Rough figures, taken from calculations and perturbed at random

crystal, symmetry, case, method, remark, result
rutile SnO2, -, N substituting for O next to N in place of one O atom, approximate HSE06, -, binding energy for N_O(0) + N_O(0) → N_O–N_O(0) 0.12 eV
wurtzite GaN, -, B on Ga's site next to interstitial Ga, approximate HSE06, -, E_B (neutral) 3.2 eV
4H-SiC, P63mc, "extra, interstitial F atom beside a C interstitial", approximate HSE06, the host may rearrange around C_i–F_i(0), binding energy (positive if they attract) (between neutral defects) 3.15 eV
CuAu-I ordered InGaAs2, P-4m2, "C on As's site next to Sn on In's site, an ordered alloy", approximate HSE06, -, complex binding energy with E_F at mid-gap 0.22 eV
quartz (SiO2), P3221, O_i defect as a nearest neighbour of a single As atom replacing Si, approximate HSE06, -, binding energy in the neutral charge state 2.29 eV
germanium, -, B_Ge-N_Ge pair, approximate HSE06, -, binding energy of the neutral pair 0.4 eV
hexagonal La2O3, -, Zr on La's site next to interstitial H, approximate HSE06, -, binding energy of the pair in charge state 0 0.54 eV
"crystalline InGaZnO4, with Ga and Zn ordered in rows", -, Mg_Zn-V_Zn pair, approximate HSE06, -, pair binding energy for a Fermi level at mid-gap -0.06 eV
cubic GaAs, -, Te on the As sublattice in the first coordination shell of Mg substituting for Ga, approximate HSE06, -, binding energy (positive if they attract) (Mg_Ga(-1) + Te_As(+1) → Mg_Ga–Te_As(0)) 0.54 eV
monoclinic ZrO2, -, Y on the Zr site beside substitutional Ta on the Zr sublattice, approximate HSE06, -, binding energy with the Fermi level at mid-gap 0.25 eV
orthorhombic Si2N2O, -, O_N-H_i pair, approximate HSE06, the host may rearrange around O_N–H_i(-2), stabilization energy of the pair in O_N(-1) + H_i(-1) → O_N–H_i(-2) 0.54 eV
cuprite Cu2O, -, complex of substitutional Mg on the Cu sublattice and a H interstitial, approximate HSE06, the host may rearrange around Mg_Cu–H_i(+1), binding energy of the +1 complex 0.66 eV
monoclinic HfO2, -, nearest-neighbour pair of the V_Hf defect and an empty O lattice site, approximate HSE06, v_Hf–v_O(-4) may not be converged; v_Hf(-4) may not be converged, charge-conserving binding energy for v_Hf(-4) + v_O(0) → v_Hf–v_O(-4) -0.3 eV
2H-AlN, -, substitutional Zn on the Al site immediately neighbouring substitutional Zn on the Al site, approximate HSE06, -, binding energy (positive if they attract) (Zn_Al(0) + Zn_Al(+1) → Zn_Al–Zn_Al(+1)) 0.38 eV
β-Ga2O3, -, C on the O sublattice directly beside a single Mg atom replacing Ga, approximate HSE06, -, neutral complex dissociation energy 1.12 eV
alpha-quartz GeO2, P3121, Al_Ge-Si_Ge pair, approximate HSE06, -, defect-pair binding energy for Al_Ge(-1) + Si_Ge(0) → Al_Ge–Si_Ge(-1) -0.3 eV
zinc-blende SiGe, -, "B_Ge-Ga_Si complex, an ordered alloy", approximate HSE06, -, "binding energy, neutral complex from neutral partners -0.76 eV"
α-Al2O3, R-3c, carbon in place of one oxygen atom next to fluorine replacing an oxygen atom, approximate HSE06, -, "binding energy, neutral complex from neutral partners 4.73 eV"
hafnon (HfSiO4), -, Y in place of one Hf atom beside a F atom occupying an O site, approximate HSE06, the host may rearrange around F_O–Y_Hf(-2); the host may rearrange around F_O(-1), binding energy (positive if they attract) (F_O(-1) + Y_Hf(-1) → F_O–Y_Hf(-2)) 0.12 eV
BN, F-43m, Be in place of one B atom next to a S atom occupying a N site, approximate HSE06, -, binding energy (positive if they attract) (Be_B(-1) + S_N(+1) → Be_B–S_N(0)) 0.77 eV
zinc-blende GaSb, -, tellurium substituting for antimony next to a missing antimony atom, approximate HSE06, Te_Sb–v_Sb(0) can rearrange into a lower defect; the host may rearrange around Te_Sb–v_Sb(0); Te_Sb–v_Sb can rearrange into a lower defect; v_Sb(-1) can rearrange into a lower defect; v_Sb can rearrange into a lower defect, stabilization energy of the pair in Te_Sb(+1) + v_Sb(-1) → Te_Sb–v_Sb(0) 0.75 eV
diamond cubic Si, Fd-3m, Au_Si-Te_Si complex, approximate HSE06, -, neutral-state association energy 1.95 eV
cubic Sc2O3, -, complex of Si substituting for Sc and interstitial H, approximate HSE06, -, binding energy with pair and constituents neutral 3.33 eV
"Hf0.5Zr0.5O2 in hafnia's polar orthorhombic form, with Hf and Zr in alternate (001) planes", -, nearest-neighbor pair of a H_i interstitial and Si on the Hf site, approximate HSE06, -, binding energy of the complex formed via Si_Hf(0) + H_i(+1) → Si_Hf–H_i(+1) 1.02 eV
cubic Y2O3, -, N_O substitutional defect in the first coordination shell of the H_i defect, approximate HSE06, -, binding energy of the -2 complex 0.18 eV
β-Si3N4, P63/m, single C atom replacing Si adjacent to C occupying one N site, approximate HSE06, -, energy released by the reaction C_N(0) + C_Si(0) → C_N–C_Si(0) 1.28 eV
wurtzite ZnO, P63mc, complex of a N_O substitution and a Li_i interstitial, approximate HSE06, -, binding energy (positive if they attract) (Fermi level at the conduction band's bottom) 0.77 eV
2H-MoS2, -, P_S-Ti_Mo complex, approximate HSE06, -, "energy lowering upon pairing, P_S(-1) + Ti_Mo(-1) → P_S–Ti_Mo(-2) -0.53 eV"
ZB InP, -, Zn in place of one In atom next to interstitial H, approximate HSE06, -, E_B (neutral) 2.18 eV
2H-WSe2, -, P_Se-Re_W pair, approximate HSE06, the donor level of Re_W is probably too deep, neutral complex dissociation energy 2.07 eV